These calculated values have been blurred a little, so none is exact

approximate r2SCAN meta-GGA predicts that As migration by the interstitial mechanism in GeO2 [P3121] (α-quartz, charge -1) has a migration energy along at least the [0 0 1] direction of 1.57 eV.